Within ML-HSE06, NaAcOSe [P4/nmm, No. 129] is found to have a predicted VBM–CBM gap of 3.60 eV.
C2H2KN5O2 [P21/c] was studied in ML-HSE06, where its predicted VBM–CBM gap equals 4.89 eV.